Machine-learning estimates for materials that may not exist.

With ML-r2SCAN + spin-orbit coupling, we obtain for C14H15BrO4S in P-1 a valence-band spin-splitting constant of 0.000 eV Å. Calculations on YMgTeSeBr in C2/m with ML-r2SCAN+rVV10 shifted to the HSE06 gap yield an estimated blueshift of the absorption onset from the bandgap of 0.60 eV. Calculations on AgIn5Te4S4 in P-42m with ML-r2SCAN+rVV10 shifted to the HSE06 gap yield an ordinary index n_o at 589 nm (E ⊥ c) of 3.0. Calculations on Pt4CaMg3 in P2 with ML-DFT-r2SCAN yield an elastic stiffness constant C66 of 55 GPa. Calculations on Li4Ta3SbO12 in R3 (at 300 kelvin) with ML-DFT-r2SCAN yield a phonon thermal conductivity parallel to c of 7 W/(m·K). Calculations on BaCaMn6AlSn7 in F-43m with ML-DFT-r2SCAN yield a largest atomic magnetic moment of 4 μB. Calculations on VCoGa2 in P4/mmm with ML-DFT-r2SCAN yield a spectral reflectance R(λ) at 633 nm of 54 %. With ML-DFT-r2SCAN, we obtain for UCr5Si3 in P4/mmm a spectral reflectance R(λ) at 450 nm of 51 %. Calculations on Zn4NbPt5 in P4/mmm with ML-DFT-r2SCAN yield an imaginary part of the interband dielectric function at 5 eV of 8.1. Calculations on WS2F2 in Cmcm with ML-r2SCAN+rVV10 shifted to the HSE06 gap yield a η_max of an ideal 0.5 μm thick solar cell (direct transitions only) of 11 %. Calculations on Co8Al2Te in Immm with ML-DFT-r2SCAN yield a lowest plasmon energy of 18 eV. With ML-DFT-r2SCAN, we obtain for NaNbO(VO4)Cl in P4/nmm a first-moment Debye temperature of 660 K. With ML-DFT-r2SCAN, we obtain for Ba2Ag3RhIn4 in P-4m2 a v_F,rms of 5.5 ×10⁵ m/s. With ML-r2SCAN+rVV10, we obtain for the cubic gadolinium gallium garnet (110)/monoclinic lanthanum tantalate (100) interface an interface dipole barrier of -0.1 eV. Calculations on the Rb(Ba) defect in Ba2NF in Fd-3m (in the growth environment that most promotes this defect) with ML-r2SCAN with HSE06 band edges (remark: further charges may be stable) yield an E_form at the VBM (q = 0) of 1.1 eV. With ML-DFT-r2SCAN, we obtain for Sc4Os2InAl4 in C2/m an imaginary part of the interband dielectric function at 1 eV of 34.